HgSb2O4 (C2/m) (at 300 K) was studied in ML-r2SCAN+rVV10, where its phonon thermal conductivity for a grain size of 100 nm equals 2.19 W m-1 K-1.